Estimates, from a fitted model

The ML-estimated cell parameter c of ScKSe2 (R-3m) is 17.44 angstroms at ambient temperature.
The ML-estimated cell parameter c of LiHfCl6 (R3) is 5.54 angstroms at ambient temperature.